ML-estimated elastic stiffness constant C44 of Y0.4Eu0.6 is 15.3 GPa at RT.